Approximate values from a learned model for materials that may not exist

Calculations on Ta3V9W2 (R-3) with ML-PBEsol yield an electrical resistivity at 300 K of 59 μΩ cm.